Task: estimate the ML-r2SCAN result for La4Y14Cu8Re21Si28 (space group P4/mmm).
Answer: predicted E_gap 0.0 eV

Task: estimate the ML-r2SCAN with HSE06's shift result for non-crystalline germanium-selenium-sulfur (33 at.% Ge, 8 at.% Se and 59 at.% S) (remark: a learned potential made the glass; this method failed a lab check).
Answer: predicted optical band gap (Tauc) 2.2 eV

Task: estimate the ML-r2SCAN+rVV10 result for amorphous Ge23Si43Se34 (remark: a learned potential made the glass).
Answer: density 3.8 g/cm3

Task: estimate the ML-r2SCAN+rVV10 with HSE06 band edges result for the Ag(111) [Fm-3m]/AlN(11-20) [P63mc] interface (remark: this method failed a lab check).
Answer: n-type Schottky barrier height 2.9 eV

Task: estimate the ML model of a dielectric-dependent hybrid+SOC result for KTaO3/K0.5Ag0.5Ta0.75Sb0.25O3 on SrTiO3(001) (remark: this method failed a lab check).
Answer: conduction band offset of K0.5Ag0.5Ta0.75Sb0.25O3 with respect to KTaO3 0.3 eV

Task: estimate the ML-r2SCAN+rVV10 result for non-crystalline Si0.857N0.143:H (9 at.% H, ρ = 2.304 g/cm³) (remark: a learned potential made the glass).
Answer: E 114 GPa

Task: estimate the ML-r2SCAN+U result for F6 Mg1 Mo1 Zn1 (space group #5).
Answer: effective mass of electrons 0.7 m_e

Q: What does ML-r2SCAN with HSE06 band edges give for TaSn2 on AlGaSb2(001) (remark: this method failed a lab check)?
A: The n-type Schottky barrier height is 0.6 eV.